Estimates from a network trained on simulations for possibly hypothetical materials (not calculations)

When amorphous Si77Ni23 oxide is calculated with ML-r²SCAN+rVV10 (remark: a learned potential made the glass), the E is 66 GPa.
When amorphous Al74Fe21N5 is calculated with ML-r2SCAN (remark: a learned potential made the glass; the modulus is about 15% above a fully relaxed glass's), the E is 121 GPa.
We ran ML-r²SCAN+rVV10 on Si0.29C0.57H0.14 glass (mass density 2.338 g cm⁻³) (remark: a learned potential made the glass) and found that its E is 186 GPa.
We ran ML-r²SCAN+rVV10 on CaO-Y2O3 glass (molar ratio 94.2:5.8) (remark: a learned potential made the glass) and found that its E is 72 GPa.
When Ga2O3-B2O3-Al2O3 glass (41 mol% B2O3 and 11 mol% Al2O3, balance Ga2O3) is calculated with ML-r²SCAN+rVV10 (remark: a learned potential made the glass), the E is 84 GPa.
We ran ML-r²SCAN+rVV10 on Ga2O3-Al2O3-SiO2-SnO2 glass (molar ratio 39.8:16.4:29.7:14.1) (remark: a learned potential made the glass) and found that its E is 110 GPa.
When amorphous Zn65Ga18Mg10In7 oxide is calculated with ML-r²SCAN+rVV10 (remark: a learned potential made the glass), the E is 97 GPa.
We ran ML-r²SCAN+rVV10 on amorphous Ge11Se67S12Te10 (remark: a learned potential made the glass) and found that its E is 12.9 GPa.
We ran ML-r²SCAN+rVV10 on amorphous P54Se46 (remark: a learned potential made the glass) and found that its E is 16.5 GPa.
We ran ML-r²SCAN+rVV10 on amorphous Fe60La40 at 2.787 g/cm³ (remark: a learned potential made the glass) and found that its E is 74 GPa.
When In2O3-SnO2-Al2O3-ZnO glass (molar ratio 39.8:42.1:10.5:7.5) is calculated with ML-r²SCAN+rVV10 (remark: a learned potential made the glass), the E is 117 GPa.
We ran ML-r²SCAN+rVV10 on ZrO2-PbO-SiO2 glass (molar ratio 56:34:10) (remark: a learned potential made the glass) and found that its E is 70 GPa.
When Te56Ge22In15Sb7 glass is calculated with ML-r²SCAN+rVV10 (remark: a learned potential made the glass), the E is 25.8 GPa.
We ran ML-r²SCAN+rVV10 on ZrO2-HfO2-Ta2O5-La2O3 glass (molar ratio 63.5:18.8:8.8:8.8) (remark: a learned potential made the glass) and found that its E is 123 GPa.
When SiO2-GeO2-Al2O3 glass (molar ratio 49.7:37.3:13) is calculated with ML-r²SCAN+rVV10 (remark: a learned potential made the glass), the E is 64 GPa.
When amorphous Si45Ca31Al24 oxynitride with 33% N is calculated with ML-r²SCAN+rVV10 (remark: a learned potential made the glass), the E is 114 GPa.